Estimates, from a fitted model

# ML-estimated bulk modulus [GPa]
MnFe: 136
NaCeS2: 47.6
MgB1.73W0.27: 150
LiGdMo3O8: 147
Sn(Mo3Sb4)2: 118
Be0.46Mg0.54O: 173
CuGe2: 91
BaCu2Si2: 69
Hf3MnSn4: 102
KGaGe2O6: 83
MgH2SeO5: 47.9
YAg0.96Cu0.04: 70
Tm2Pd2O7: 207
CsNiBr0.09Cl2.91: 22.4
Ta0.3Mo0.7: 247
CoAl2Sb2: 83
BaMnF6: 47.9
BaSm2Al2O7: 157
KP2: 17.8
LuZnO3: 163
SnTeO4: 47.1
AgCdMn2F7: 78
BaMg3S4: 56
Cs2CoGeO4: 49.1
Li2OsO4: 69
GdH2BrO2: 57
Ca6CdH2Hf3S14: 54
YZrCrB: 103
Tl2HgSe2O6: 33.8
Cs4Ag5Br9: 17.7
Bi3S7V: 36.1
LiYbV2NiO8: 106